Rough figures, taken from calculations and perturbed at random.

For Ge on Al's site next to interstitial N in wurtzite AlN (P63mc), the ε(0/2-) − Ev at the approximate r2SCAN meta-GGA level of theory is about 4.22 eV.
According to approximate PBE0, the ε(0/-) − Ev for C on O's site next to W on Hf's site in HfZrO4 (Pc, an ordered alloy) equals 4.39 eV.
For the (V_N–Sc_Al) defect complex in w-AlN (remark: at or just beyond a band edge in HSE06), the ε(2-/3-) − Ev at the approximate PBE0 level of theory is 6.04 eV.
With approximate r2SCAN meta-GGA, the ε(+/-) − Ev for As on Si's site next to interstitial O in 4H-SiC (P63mc) is about 1.20 eV.
For O on N's site next to interstitial H in wurtzite AlN (P63mc), the ε(2+/0) − Ev expected from approximate PBE0 is about 2.4 eV.
Modelling the (Mg_Al–Mg_Al) defect complex in sapphire (Al2O3) with approximate HSE06 hybrid DFT, one finds that the ε(+/0) − Ev is -0.26 eV.
If you need the ε(2-/4-) − Ev for the (P_Si–P_Si) defect complex in HfSiO4 (I4_1/amd, No. 141) (remark: some electrons of P_Si–P_Si(-4) may be the host's own; P_Si–P_Si(-4) may not be converged), approximate HSE06 hybrid DFT gives 6.7 eV.
For the (F_O–C_O) defect complex in monoclinic HfO2 (P2_1/c, No. 14) (remark: C_O–F_O(+5) may not be converged), approximate HSE06 hybrid DFT gives the ε(5+/4+) − Ev as about 1.81 eV.
Density functional theory with approximate HSE06 hybrid DFT puts the ε(0/-) − Ev for the (Ti_Si–P_C) defect complex in 4H-SiC (remark: at or just beyond a band edge in HSE06) at 3.20 eV.
If you need the ε(3+/2+) − Ev for C on O's site in alpha-Al2O3 (R-3c), approximate HSE06 hybrid DFT gives about 2.6 eV.
Within approximate HSE06 hybrid DFT, the ε(+/-) − Ev for As on Si's site next to Ge on Si's site in α-quartz SiO2 (P3221) comes to 4.3 eV.
The approximate r2SCAN meta-GGA ε(0/-) − Ev for the (N_O–Al_Y) defect complex in C-type Y2O3 is about 2.8 eV.
Q: What is the approximate r2SCAN meta-GGA ε(+/0) − Ev for the (Se_Si–In_Si) defect complex in diamond cubic Si? A: 0.81 eV.
Modelling the (O_i–P_C) defect complex in 4H-SiC (P6_3mc, No. 186) (remark: P_C–O_i(+1) is lower with its parts further apart) with approximate r2SCAN meta-GGA, one finds that the ε(+/-) − Ev is 1.7 eV.
